Estimates, from a fitted model

# ML-estimated average atomic volume [Å³/atom]; ML-estimated thermal conductivity [W/(m K)]; ML-estimated bulk modulus K [GPa]
AsOsSe: 17.49 10.8 154
F6K2NaRe: 15.34 1.47 41.9
CsInSiS4: 28.4 0.97 20.4
tetragonal Dy8Fe4S21Sr5 (I4/m): 22.1 1.08 67
Pr2.9Ce0.1InO: 24.9 18.3 74
Al20Co2La: 16.89 28.0 92
EuIr3: 17.62 10.0 185
ClCoH5OSi6: 15.43 3.10 28.6